Approximate values from a learned model for materials that may not exist (not calculations):

The (210) surface of TaBe3Zn9Te4As3Se12 in Pm (from the bulk band edges) was studied in ML-HSE06 hybrid DFT, where its VBM depth below vacuum equals 5.22 eV.
Within ML-HSE06 hybrid DFT, the (111) surface of Mg3MoN4 in Fmm2 (from the bulk band edges) is found to have a VBM depth below vacuum of 4.48 eV.
a (010)-oriented RuCs2O4 surface in Pnma (from the bulk band edges) was studied in ML-r2SCAN meta-GGA, where its VBM depth below vacuum equals 4.20 eV.
Within ML-r2SCAN+rVV10, a (210)-oriented ordered AlP0.75As0.25 surface in P-43m (from the bulk band edges) is found to have a VBM depth below vacuum of 5.69 eV.